interface between ZrNi and GaN (0001) by ML-r2SCAN with HSE06 band edges (remark: this method failed a lab check) => electron barrier 0.68 eV
interface between ZrCu₅ and GaAs (100) by ML-r2SCAN with HSE06 band edges (remark: this method failed a lab check) => electron barrier 0.47 eV